Machine-learning estimates (not simulated directly).

We ran an ML model of a learned potential on amorphous Si0.63Ta0.33Y0.04O1.96N0.12 and found that its mass density is 4.00 g cm⁻³.
We ran an ML model of a learned potential on amorphous Ge0.25S0.75 and found that its mass density is 2.27 g cm⁻³.
We ran an ML model of a learned potential on amorphous Si0.9Ti0.1O1.56N0.3 and found that its mass density is 2.42 g cm⁻³.
We ran an ML model of a learned potential on amorphous As40Se29Te21Ga10 and found that its mass density is 4.81 g cm⁻³.
We ran an ML model of a learned potential on amorphous Al0.73Si0.18Sr0.09O1.22N0.22 and found that its mass density is 3.05 g cm⁻³.
We ran an ML model of a learned potential on amorphous Si0.43Ta0.3Sr0.27O1.02N0.57 and found that its mass density is 5.01 g cm⁻³.
We ran an ML model of a learned potential on amorphous Si88Ti12 oxide and found that its mass density is 2.24 g cm⁻³.
We ran an ML model of a learned potential on amorphous Te42S23Ge18As17 and found that its mass density is 4.52 g cm⁻³.
When amorphous Sb64La36 oxide is calculated with an ML model of a learned potential, the mass density is 5.11 g cm⁻³.
We ran an ML model of a learned potential on amorphous Se57Te29Si14 and found that its mass density is 4.23 g cm⁻³.
We ran an ML model of a learned potential on amorphous La2O3-SiO2-TiO2 (31.6 mol% La2O3 and 14.5 mol% TiO2, balance SiO2) and found that its mass density is 4.62 g cm⁻³.
We ran an ML model of a learned potential on amorphous SiO2-Al2O3-SrO-La2O3 (20.5 mol% SrO, 15.1 mol% Al2O3 and 5.4 mol% La2O3, balance SiO2) and found that its mass density is 3.20 g cm⁻³.
When amorphous S78Si16Ge6 is calculated with an ML model of a learned potential, the mass density is 1.83 g cm⁻³.
When amorphous Sc0.65Si0.35O1.2N0.32 is calculated with an ML model of a learned potential, the mass density is 3.45 g cm⁻³.
We ran an ML model of a learned potential on amorphous Se51Te26Ga10Ge7As6 and found that its mass density is 4.73 g cm⁻³.
When amorphous Se89Ge11 is calculated with an ML model of a learned potential, the mass density is 4.01 g cm⁻³.